| formula | symmetry | functional | result |
|---|---|---|---|
| KMnIrH6 | P2_1/c, no. 14 | ML-r2SCAN | Js 0.000 T |
| La2Ru4Ga3Al | P-4m2 | ML-r2SCAN | solar absorptivity of the opaque material 39.4 % |
| Rb2ZnO2 | Ibam | ML-r2SCAN | total infrared intensity 1684 km/mol |
| Sr7Zn2Bi3B9O27 | Cmme | ML-r2SCAN | vibrational free energy at 1000 K -188 meV/atom |